Estimates, from a fitted model

compound | ML-estimated effective electron mass [m_e]
NaCuCl3, 15.8
K2O7Te3, 1.57
CeAs5 (P21/m), 1.19
BaGe2MgO6 (R-3c), 0.430
Ag2CrK2Nb2O10, 4.83
GeO6SZn, 0.51